Estimates for ideal, clean interfaces

tetragonal ditungsten boride (211)/orthorhombic YGe (010) / ML-r2SCAN+rVV10 / work of interfacial separation 3.53 J m-2
P-31m Ta2N(10-10) on Pnma SrCaSi(001) / ML-r2SCAN+rVV10 (remark: this method failed a lab check: work of separation) / work of interfacial separation 1.97 J m-2
tetragonal zinc gallium selenide (001)/cubic gallium phosphide (100) / ML-r2SCAN+rVV10 / work of interfacial separation 1.59 J m-2
hexagonal Pt<sub>2</sub>Si<sub>3</sub> (10-10)/tetragonal copper cadmium tin sulfide (001) / ML-r2SCAN+rVV10 (remark: this method failed a lab check: work of separation) / work of interfacial separation 0.84 J m-2
α-Al (111)/tetragonal BaHfN<sub>2</sub> (001) / ML-r2SCAN+rVV10 (remark: this method failed a lab check: work of separation) / work of interfacial separation 0.97 J m-2
cubic Laves phase HfMo<sub>2</sub> (100)/orthorhombic vanadium monoboride (010) / ML-r2SCAN+rVV10 / work of interfacial separation 4.9 J m-2
P2/c ScNbO4(110) on Fm-3m Ar(100) / ML-r2SCAN+rVV10 / work of interfacial separation 0.16 J m-2
orthorhombic molybdenum diphosphide (010)/orthorhombic magnesium germanium nitride (100) / ML-r2SCAN+rVV10 (remark: this method failed a lab check: work of separation) / work of interfacial separation 2.33 J m-2